Estimated by a model fitted to DFT

ML-estimated r²SCAN+rVV10 run on KBr(110) [Fm-3m]/ZnO2H2(101) [P212121] junction finished: work of separation = 0.42 J/m²
ML-estimated r²SCAN+rVV10 run on Cmmm Ta5B6(010) on F-43m BAs(110) (remark: this method failed a lab check: work of separation) finished: work of separation = 3.11 J/m²
ML-estimated r²SCAN+rVV10 run on Sn(101) [I41/amd]/Pd3Sn(110) [Pm-3m] junction finished: work of separation = 2.95 J/m²
ML-estimated r²SCAN+rVV10 run on Cmc21 Ge2ON2(110) on F-43m BeTe(110) finished: work of separation = 0.71 J/m²